Estimates, from a fitted model

Columns: ML-estimated band gap [eV]; ML-estimated bulk modulus [GPa]; ML-estimated θ_D [K]
CrSI, 1.23 18.7 219
K2Hg0.6Zn0.4SnTe4, 1.13 17.4 140
Cd0.17Hg0.83Se, 0.54 54 153
LaSbCl8, 3.17 14.2 161
BaCr2As4O14, 2.71 63 399
Pb0.98Ba0.02O, 2.33 24.6 160
Gd0.25Dy0.75FeO3 (Pnma), 2.02 184 484
Cd3HfSe2Cl6, 3.09 27.7 171
Mg2CsB3S7, 3.78 23.2 258
Ti4Y4BaO15, 3.64 177 552
Cu2K4S11, 1.91 18.2 227
In5GeS5, 1.91 36.3 221
Rb2Hg3Se4, 1.95 23.2 130
Rb1.8Cs0.2PbBr3I3, 1.76 11.8 104
Nb4Rb2Se4O19, 3.60 42.1 315
Bi16B4Cl23, 1.66 20.9 121
Cs2BeSn3Se8, 2.03 18.3 152
erbium orthoaluminate, 7.85 211 598
LiNa3O2, 4.13 56 546
NdCl3O6, 3.80 30.4 230
Tl2Pb0.62Cd2.38O4, 2.15 49.0 180
ReK2O3, 1.08 52 301
Al9Sm7Ba2S26, 2.84 58 316
HfCu2AgSe4, 1.63 39.5 184